Task: estimate the ML model of a learned potential result for amorphous Ga21As5Te74.
Answer: density 5.41 g/cm³

Task: estimate the ML model of a learned potential result for amorphous As₃₉Ga₆S₅₅.
Answer: density 3.18 g/cm³

Q: What does an ML model of a learned potential give for amorphous As36Al31La21Ta12 oxide?
A: The density is 4.73 g/cm³.

Task: estimate the ML model of a learned potential result for a-SiAsTeSe (atomic ratio Si:As:Te:Se = 21:7:48:24).
Answer: density 4.29 g/cm³

Q: What does an ML model of a learned potential give for amorphous Ge52Ta33Sc15 oxide?
A: The density is 4.77 g/cm³.

Task: estimate the ML model of a learned potential result for amorphous Mg62Si38 oxynitride with 23% N.
Answer: density 2.82 g/cm³

Q: What does an ML model of a learned potential give for a-AsSe (atomic ratio As:Se = 33:67)?
A: The density is 4.23 g/cm³.

Q: What does an ML model of a learned potential give for a-GeSeS (atomic ratio Ge:Se:S = 18:28:54)?
A: The density is 2.84 g/cm³.

Q: What does an ML model of a learned potential give for a-SiSeS (atomic ratio Si:Se:S = 15:45:40)?
A: The density is 2.78 g/cm³.

Q: What does an ML model of a learned potential give for a-GaSe (atomic ratio Ga:Se = 8:92)?
A: The density is 4.16 g/cm³.

Task: estimate the ML model of a learned potential result for a-Si–Sc–Y–O (26.7 at.% Si, 4.9 at.% Sc, 3.1 at.% Y and 65.3 at.% O).
Answer: density 2.59 g/cm³

Q: What does an ML model of a learned potential give for amorphous As84Sc16 oxynitride with 35% N?
A: The density is 4.11 g/cm³.